Approximate values from a learned model for possibly hypothetical materials (not calculations):

crystal & space group & case & theory & remark & charge-state transition level (0/+) referenced to the VBM [eV] \\
\hline
scandium orthoborate (ScBO3) & R-3c & substitutional F impurity at the O site (F_O) & ML-r2SCAN with HSE06 band edges & further charges may be stable & 5.5 \\
molybdenum sulfoselenide (MoSeS) & P-3m1 & substitutional F impurity at the Se site (F_Se) & ML-HSE06 & further charges may be stable & 0.5 \\
lithium orthothioborate (Li3BS3) & Pnma & substitutional Sn impurity at the B site (Sn_B) & ML-HSE06 & further charges may be stable & 2.0 \\
GaAlSiO5 & Pnma & interstitial O & ML-r2SCAN with HSE06 band edges & further charges may be stable & 1.6 \\